Rough figures, taken from calculations and perturbed at random

| crystal | symmetry | system | functional | remark | result |
|---|---|---|---|---|---|
| monoclinic HfO2 | - | S on O's site next to interstitial F | approximate HSE06 | S_O–F_i(+5) can rearrange into a lower defect; the host may rearrange around S_O–F_i(+5); S_O–F_i(+5) may not be converged; S_O–F_i(+3) can rearrange into a lower defect; S_O–F_i can rearrange into a lower defect; the host may rearrange around S_O–F_i(+3) | ε(+5/+3) above the valence band maximum 1.74 eV |
| Y2O3 | - | interstitial W, q = +6, bixbyite | approximate r2SCAN | In r2SCAN a form with the displaced host atom further from the guest, or the host further rearranged, lies up to 0.9 eV below the lowest compact form | activation energy for migration (in all three dimensions) 1.85 eV |
| AlAs | - | Si_i in the +2 charge state, zinc-blende | approximate r2SCAN | At the highest saddle the closed shell isn't the lowest electronic state | migration barrier (in all three dimensions) 1.54 eV |
| α-Al2O3 | R-3c | single Cu interstitial next to La substituting for Al | approximate HSE06 | - | charge-neutral pair binding energy 0.76 eV |
| 4H-SiC | - | +1 state of Li(i) | approximate HSE06 | - | hopping barrier for long-range diffusion (within the (0 0 1) plane) 2.16 eV |
| bixbyite Sc2O3 | - | Si-on-Sc substitution and an empty O lattice site side by side | approximate HSE06 | - | transition level above valence band (+3/+2) 3.65 eV |
| wurtzite GaN | P63mc | complex of a Mn_Ga substitution and a N interstitial | approximate HSE06 | - | binding energy associated with Mn_Ga(-1) + N_i(+1) → Mn_Ga–N_i(0) 1.47 eV |
| MoS2 | P63/mmc | Si migration by the interstitial mechanism, bulk 2H, charge +2 | approximate HSE06 | - | diffusion barrier (within the (0 0 1) plane) 1.59 eV |
| ZnSe | F-43m | +1 state of Li interstitial, zinc-blende | approximate HSE06 | - | migration energy (in all three dimensions) 0.5 eV |
| wurtzite AlN | P63mc | Ge on the Al sublattice in the first coordination shell of Si on the Al sublattice | approximate HSE06 | - | energy of the +2/0 transition above the valence band top 4.04 eV |
| Hf0.5Zr0.5O2 in hafnia's polar orthorhombic form, with Hf and Zr in alternate (001) planes | - | 1NN complex of an empty Zr lattice site with W occupying one Hf site | approximate HSE06 | a level of W_Hf–v_Zr may be missing | transition level above valence band (-2/-3) 3.79 eV |
| β-Ga2O3 | - | Sc on the Ga site paired with a Ga vacancy in the -3 charge state | approximate r2SCAN | r2SCAN's barrier changed by -0.47 eV from the smaller supercell to the larger, so it may not be converged in the cell's size | migration barrier (along [0 1 0]) 1.92 eV |
| bixbyite In2O3 | - | interstitial Fe atom with charge +2, unpaired electrons: 4 | approximate r2SCAN | - | diffusion barrier (in all three dimensions) 1.01 eV |
| Si | Fd-3m | antimony migration by the interstitial mechanism, diamond-cubic, charge +1 | approximate HSE06 | In r2SCAN a form with the displaced host atom further from the guest, or the host further rearranged, lies up to 0.3 eV below the lowest compact form | migration barrier (in all three dimensions) 1.08 eV |
| YOF | R-3m | Ni atom at an interstitial site in charge state 0, rhombohedral | approximate r2SCAN | - | kinetic barrier to long-range diffusion (within the (0 0 1) plane) 0.4 eV |
| InGaZnO4 | P2/m | substitutional Si on the Ga sublattice beside Al at a Ga site, an ordered alloy | approximate HSE06 | - | energy gain upon Al_Ga(0) + Si_Ga(+1) → Al_Ga–Si_Ga(+1) 0.06 eV |